Approximate values from a learned model for real and hypothetical materials (not simulated directly).

At the ML-r2SCAN+rVV10 level, CdNaCl3 (R-3, no. 148) shows a formation energy of -1.72 eV per atom. According to ML-r2SCAN, the (101) surface of Ti3MoRu2 (Cmmm) has a surface energy of 2.85 J/m².